Machine-learning estimates, not calculations

## monoclinic HfO2 (P21/c), W on Hf's site next to interstitial Cu
estimated HSE06 results
E$_{bind}$ (W$_{\mathrm{Hf}}$ (q = -1) + Cu$_{\mathrm{i}}$ (q = -1) -> (W$_{\mathrm{Hf}}$–Cu$_{\mathrm{i}}$) (q = -2), positive means attraction): 0.69 eV